Mn$_{4}$(AsO$_{4}$)$_{3}$ (space group P-1) by ML-r2SCAN+U => conduction-band effective mass 5 m₀